Machine-learning estimates, not calculations

## HfO2 (Pca21), interstitial Co atom in the first coordination shell of the Li_i defect
ML-predicted HSE06 results
fixed-charge binding energy (q = +2): -0.02 eV

## β-Si3N4, In at a site normally held by Si with the Ta-on-Si substitution as its nearest neighbour
ML-estimated HSE06 results
energy lowering upon pairing, In_Si(0) + Ta_Si(+1) → In_Si–Ta_Si(+1): 0.23 eV

## diamond cubic Si, nearest-neighbour configuration of an extra Si atom between lattice sites and interstitial Fe
ML-HSE06 results
binding energy (positive if they attract) (Fe_i(+1) + Si_i(0) → Fe_i–Si_i(+1)): 1.25 eV

## α-quartz SiO2 (P3221), Li atom occupying a Si site next to a Zr_Si substitution
ML-estimated HSE06 results
reaction energy gain for Li_Si(-3) + Zr_Si(0) → Li_Si–Zr_Si(-3): 0.42 eV

## α-Al2O3, Be_Al-Li_Al pair
estimated HSE06 results
neutral complex dissociation energy: 0.93 eV

## rock-salt MgO, one Ge atom in place of a host Mg atom immediately neighbouring an interstitial Co atom
estimated HSE06 results
energy gain upon Ge_Mg(-1) + Co_i(-1) → Ge_Mg–Co_i(-2): 1.53 eV

## monoclinic Ga2O3, 1NN complex of the Ga interstitial with the Sn-on-Ga substitution
estimated HSE06 results
defect-pair binding energy for Sn_Ga(+1) + Ga_i(+1) → Sn_Ga–Ga_i(+2): -0.23 eV

## wurtzite GaN, Nb_Ga-P_N pair
ML-estimated HSE06 results
binding energy (positive if they attract) (Nb_Ga(0) + P_N(0) → Nb_Ga–P_N(0)): 0.34 eV